a-Hf0.9Mg0.1O1.9/MoS2 monolayer heterojunction | ML-r²SCAN with hybrid band edges (remark: a learned potential made the glass; this method failed a lab check) | electron tunneling barrier: 2.49 eV